Estimated by a model fitted to DFT

Task: estimate the ML-r2SCAN+rVV10 result for Fdd2 Au2O3(100) on P-3m1 MgBr2(0001).
Answer: work of separation 0.31 J/m²